Estimated by a model fitted to DFT

Within ML-r2SCAN+rVV10, the Nb (110)/PdAs2 (111) interface is found to have a work of separation of 3.59 J/m².
the Pa (101)/ZnIn2Te4 (001) interface was studied in ML-r2SCAN+rVV10 (remark: this method failed a lab check: work of separation), where its work of separation equals 2.31 J/m².
Within ML-r2SCAN+rVV10, P63/mmc Mg(0001) on R-3c GaF3(01-12) (remark: this method failed a lab check: work of separation) is found to have a work of separation of 1.85 J/m².
the ScS (100)/Cd (0001) interface was studied in ML-r2SCAN+rVV10, where its work of separation equals 0.72 J/m².
the interface between Zn (0001) and SnO2 (101) (rutile type) was studied in ML-r2SCAN+rVV10 (remark: this method failed a lab check: a work of adhesion's change between two substrates), where its work of separation equals 1.35 J/m².
Within ML-r2SCAN+rVV10, C2/m TaTe2(20-1) on P-3m1 MgI2(0001) (remark: this method failed a lab check: work of separation) is found to have a work of separation of 0.21 J/m².
the Ta2N (0001)/PdSb2 (100) interface was studied in ML-r2SCAN+rVV10, where its work of separation equals 3.06 J/m².
Within ML-r2SCAN+rVV10, the Ca2Si (001)/AlF3 (01-12) interface is found to have a work of separation of 0.77 J/m².
the AuSn (0001)/ZrNi3 (10-10) interface was studied in ML-r2SCAN+rVV10, where its work of separation equals 2.85 J/m².
the Ge2Sb2Te5 (0001)/hexagonal CdSe (0001)A interface was studied in ML-r2SCAN+rVV10, where its work of separation equals 0.26 J/m².
Im-3m Ta(111) on P-3m1 PtS2(0001) was studied in ML-r2SCAN+rVV10 (remark: this method failed a lab check: work of separation), where its work of separation equals 3.52 J/m².
Pm-3m AuZn(100) on P21/c As2S3(010) was studied in ML-r2SCAN+rVV10 (remark: this method failed a lab check: work of separation), where its work of separation equals 0.74 J/m².